Learned estimates of DFT results for possibly hypothetical materials.

ML-HSE06+D3 predicts that K1 S4 Sc5 Se4 [I4/mmm] has an estimated band gap of 1.63 eV.
ML-HSE06 predicts that Cl7 K1 Yb2 [P2_1/c] has an estimated band gap of 3.47 eV.
ML-DD-RSH-CAM with spin-orbit coupling predicts that V8In2Se9O49 [R-3m] has an estimated band gap of 4.70 eV.
ML-HSE06 gives Ag1 Cs1 Te2 [C2/m] an estimated band gap of 0.68 eV.
ML-HSE06 predicts that B2 Cl8 K1 Tl1 [C2/c] has an estimated band gap of 6.24 eV.
ML-GW (G0W0@r2SCAN) predicts that O4 Sn3 Zn1 [P-43m] has an estimated band gap of 2.51 eV.
ML-HSE06+D3 gives Bi2 Se9 Si3 [P6_3/m] an estimated band gap of 2.01 eV.
ML-HSEsol gives Mg2BeO3 [Immm] an estimated band gap of 6.87 eV.
ML-G0W0 with spin-orbit coupling gives La1 N1 O4 [P2_1/m] an estimated band gap of 6.62 eV.
ML-HSE06 gives Rb3 S3 Sb1 [P2_13] an estimated band gap of 3.62 eV.
ML-HSE06 gives Ca6 Co3 Cu5 O24 Ra2 [P2] an estimated band gap of 0.00 eV.
an ML model of an optimally tuned hybrid with spin-orbit coupling predicts that sodium tetraiodoindate (NaInI4) [I4_1/amd] has an estimated band gap of 3.81 eV.
ML-HSE06 gives Fe2 Nb1 Pd9 Te24 V3 [Imm2] an estimated band gap of 0.00 eV.
ML-HSE06 gives Rb2NaYH6 [P212121] an estimated band gap of 4.39 eV.
ML-HSE06 predicts that K4MgTeO6 [C2] has an estimated band gap of 4.32 eV.
ML-evGW0 predicts that As2 Ca3 Hf1 Se2 [Cmmm] has an estimated band gap of 0.91 eV.
ML-G0W0 with spin-orbit coupling predicts that As1 S15 Y1 [P1] has an estimated band gap of 3.54 eV.
ML-HSE06 gives F9 Ge3 Mo1 [P4_132] an estimated band gap of 4.53 eV.
ML-HSE06 predicts that C8H6ClN3O2 [P-1] has an estimated band gap of 3.43 eV.
ML-HSE06 gives Pd3 Sn2 Sr1 [P6/mmm] an estimated band gap of 0.00 eV.
ML-HSE06 gives GaB3S6 [R3] an estimated band gap of 2.30 eV.
ML-HSE06 predicts that Sr5YO6 [C2/m] has an estimated band gap of 0.00 eV.
ML-HSE06 predicts that VWSe4 [Pm] has an estimated band gap of 0.00 eV.
ML-HSE06 predicts that Ag1 Cu1 O4 [P2/c] has an estimated band gap of 0.83 eV.